Surrogate-model predictions

With ML-HSE06, we obtain for a vacant Ga site beside Mo replacing a Ga atom in monoclinic Ga2O3 an energy released by the reaction Mo_Ga(+1) + v_Ga(-3) → Mo_Ga–v_Ga(-2) of 1.54 eV.
Calculations on a complex of Sr at a site normally held by Hf and a vacant Hf site at nearest-neighbour separation in HfZrO4 (Pc) (an ordered alloy) with ML-HSE06 yield a reaction energy gain for Sr_Hf(-2) + v_Hf(0) → Sr_Hf–v_Hf(-2) of 1.12 eV.
With ML-HSE06, we obtain for the V_Al-Mn_i pair in θ-Al2O3 a binding energy for all-neutral constituents of 9.04 eV.
With ML-HSE06, we obtain for Br on Sb's site next to C on Sb's site in zinc-blende GaSb a binding energy, neutral complex from neutral partners of 0.81 eV.
With ML-estimated HSE06, we obtain for a N_i interstitial beside aluminum replacing a zinc atom in zinc-blende ZnSe a neutral complex dissociation energy of 2.37 eV.
Calculations on Na at an interstitial site and a single Sb atom replacing Si on neighbouring sites in SiGe, ordered as zinc blende (the real alloy is random) with ML-estimated HSE06 yield a pair binding energy at total charge 0 of 0.1 eV.
With estimated HSE06, we obtain for P on C's site next to interstitial O in C (Fd-3m) a binding energy (positive if they attract) (Fermi level at the valence band's top) of -0.08 eV.
With estimated HSE06, we obtain for the first-neighbour pair formed by P occupying one Si site and Li at an interstitial site in diamond cubic Si a pair binding energy for a Fermi level at the valence band's top of -0.55 eV.
With estimated HSE06, we obtain for the Si_Sn substitutional defect next to one S atom in place of a host O atom in rutile SnO2 a binding energy for all-neutral constituents of 0.44 eV.
Calculations on Ga replacing a Ge atom paired with a Na atom at an interstitial site in germanium with ML-HSE06 yield a binding energy when E_F lies at the valence band's top of 0.4 eV.
Calculations on a vacancy of Ga next to interstitial N in wurtzite GaN with ML-predicted HSE06 yield a binding energy (positive if they attract) (between neutral defects) of 4.8 eV.
With ML-HSE06, we obtain for Br on O's site next to interstitial K in quartz (SiO2) (P3221) a complex binding energy with E_F at the valence band's top of -0.89 eV.